Estimated by a model fitted to DFT

Formula; Method; Remark; Work of separation [J m⁻²]
hexagonal ZrB2 (11-20)/tetragonal BaHI (001); ML-r2SCAN+rVV10; this method failed a lab check: work of separation; 0.46
interface between Hf (0001) and Si-terminated V3Si (111); ML-r2SCAN+rVV10; this method has passed no lab check, and failed one on pairs that react; 4.02
orthorhombic Cu2SnTe3 (121)/cubic SrO (100); ML-r2SCAN+rVV10; this method failed a lab check: work of separation; 0.46
cubic GaAs (100)/cubic LiBr (110); ML-r2SCAN+rVV10; -; 0.35
interface between Ca (001) and ZrSiO4 (100); ML-r2SCAN+rVV10; this method failed a lab check: a work of adhesion's change between two substrates; 1.36
hexagonal Pr (0001)/trigonal GeO2 (10-10); ML-r2SCAN+rVV10; this method failed a lab check: work of separation; 3.56
P6/mmm VB2(10-12) on I41/amd Mo2N(001); ML-r2SCAN+rVV10; -; 4.86
hexagonal Ti (10-10)/trigonal TiTe2 (0001); ML-r2SCAN+rVV10; -; 2.13
tetragonal Zr3Te (100)/cubic SrTiO3 (110); ML-r2SCAN+rVV10; this method failed a lab check: work of separation; 2.17
cubic Cu3Au (100)/orthorhombic Ta3S2 (010); ML-r2SCAN+rVV10; -; 1.22
Pnma SrCaSn(001) on P63/mmc WSe2(0001); ML-r2SCAN+rVV10; -; 0.57
tetragonal Nb4O5 (100)/rhombohedral Ba2NF (10-14); ML-r2SCAN+rVV10; this method failed a lab check: work of separation; 1.83
hexagonal YB2 (11-20)/cubic ScAl3 (100); ML-r2SCAN+rVV10; -; 2.68
Im-3m Na(110) on P-3m1 TiTe2(0001); ML-r2SCAN+rVV10; -; 1.06
face-centered cubic Al (110)/cubic ZrN (100); ML-r2SCAN+rVV10; -; 1.59
cubic YZn (111)/tetragonal PdHg (101); ML-r2SCAN+rVV10; -; 2.71